These calculated values have been blurred a little, so none is exact.

Q: What is the approximate HSE06+SOC segregation energy with respect to a bulk site for the arsenic impurity occupying germanium site 3 in plane 3, surrounded by 3 Ge and 1 Si, at an amorphous Ti0.33(Si,Ge)0.67 contact on Si0.5Ge0.5 (sample 3)? A: -0.53 eV.
The approximate r2SCAN (VASP, relaxed) data give the segregation energy with respect to a bulk site for the P-on-Si substitution with 8 Ti and 1 Si neighbours in the film of the a-Ti0.50Si0.50-on-Si contact (site 4, sample 23) as about -1.55 eV.
Q: What is the approximate r2SCAN (VASP, relaxed) segregation energy with respect to a bulk site for interstitial B in the amorphous film of an a-Ti0.50(Si,Ge)0.50/Si0.5Ge0.5 contact (site 2, 3 Ti, 2 Ge and 4 Si neighbors, sample 16)? A: -0.08 eV.
Going by approximate r2SCAN (VASP, relaxed, k points: 4), the segregation energy with respect to a bulk site for the P-on-Si substitution with 4 Ti and 4 Si neighbours in the film of the a-Ti0.33Si0.67-on-Si contact (site 12, sample 1) should be about -0.8 eV.
According to approximate HSE06+SOC, the segregation energy with respect to a bulk site for C for Si in plane 2 (site 4, with 3 Ti and 3 Si as neighbours) at a contact of amorphous Ti0.50Si0.50 on Si, sample 14 equals 0.00 eV.
Approximate HSE06 (Ansatz, unrelaxed) puts the segregation energy with respect to a bulk site for a-Ti0.50Si0.50/Si (contact sample 14, dopant: Sb_Si, plane 3, site 4, NN: 4 Si) at -0.48 eV.
The segregation energy with respect to a bulk site for substitutional S on Si site 1 (2 Ti and 3 Si neighbors) in layer 1 of the a-Ti0.33Si0.67/Si interface (sample 1), according to approximate r2SCAN (Ansatz, unrelaxed), is about -1.46 eV.
Going by approximate HSE06+SOC, the segregation energy with respect to a bulk site for B for Ge in plane 1 (site 3, with 4 Ti, 2 Ge and 1 Si as neighbours) at a contact of amorphous Ti0.50(Si,Ge)0.50 on Si0.5Ge0.5, sample 4 should be about -0.65 eV.
The predicted segregation energy with respect to a bulk site for the arsenic dopant replacing germanium at site 6 of atomic plane 4 (coordinated by 2 Ge and 2 Si) at the interface between Si0.5Ge0.5 and amorphous Ti0.50(Si,Ge)0.50, wide sample 6, using approximate r2SCAN (VASP, unrelaxed), is about -0.42 eV.
For the segregation energy with respect to a bulk site for the S-on-Si substitution with 8 Ti and 1 Si neighbours in the film of the a-Ti0.50Si0.50-on-Si contact (site 5, sample 3), the approximate r2SCAN (VASP, relaxed) value is -3.15 eV.
In this work, the segregation energy with respect to a bulk site for silicon contacted by amorphous Ti0.50Si0.50 (wide sample 9) with S in place of Si at site 8 of plane 4 (4 neighboring Si atoms) at the approximate r2SCAN (VASP, relaxed) level is about -0.5 eV.
The approximate r2SCAN (VASP, relaxed) data give the segregation energy with respect to a bulk site for As for Si in plane 5 (site 1, with 4 Si as neighbours) at a contact of amorphous Ti0.50Si0.50 on Si, sample 1 as -0.24 eV.
Our approximate HSE06+SOC estimate of the segregation energy with respect to a bulk site for Sn in a void of the film (site 2, with 3 Ti and 6 Si as neighbours) at a contact of amorphous Ti0.50Si0.50 on Si, sample 1 is about 1.48 eV.
Approximate HSE06+SOC predicts the segregation energy with respect to a bulk site for P for Si in plane 3 (site 1, with 4 Si as neighbours) at a contact of amorphous Pt0.50Si0.50 on Si, sample 3 to be -1.1 eV.
In the case of Sb for Si in plane 4 (site 1, with 4 Si as neighbours) at a contact of amorphous Ti0.50Si0.50 on Si, sample 11, the segregation energy with respect to a bulk site from approximate r2SCAN (VASP, relaxed, k points: 4, spin orbit: False) is 0.4 eV.
